# Surrogate-model predictions for real and hypothetical materials (not first-principles results)

LiTa3O8 (P21/c), Al on Ta's site by an ML model of the study of a defect (r2SCAN, against HSE06's band edges, with one trapped carrier's self-interaction removed) (remark: further charges may be stable) → defect formation energy at mid-gap under the most favorable growth conditions 1.29 eV
Sr-terminated SrHfO₃(101) with a Mo(110) overlayer by ML-r2SCAN+rVV10 with HSE06 band edges → electron Schottky barrier 1.79 eV
Ba2CO3 (C2/m), (201) surface by ML-r2SCAN+rVV10 → surface energy 0.56 J/m²
Ta₂MoFe₆ (P6₃mc, #186), (101̄3) surface plane by ML-r²SCAN → work function 4.21 eV
ThZrCO₆ (C2/c, #15) by ML-HSE06 → ε∞ 3.76
BiMoO₄F (P2₁/c, #14), F monovacancy (V_F) by ML-DD-RSH-CAM (remark: further charges may be stable) → (0/+1) CTL above the VBM 4.12 eV
HfO₂ covered by AgCo by ML-r²SCAN (remark: a learned potential made the glass) → unrelaxed W_sep 0.55 J/m²
Hf₃Rh₂Sb₃ (Cmcm, #63), (130) surface plane by ML-RPBE → adsorption energy of CO calculated with the RPBE functional -1.67 eV